amorphous silicon strontium yttrium oxynitride (Si0.49Sr0.43Y0.08O1.23N0.2) / ML-r²SCAN (remark: a learned potential made the glass) / formation energy per atom (ΔEf): -2.93 eV per atom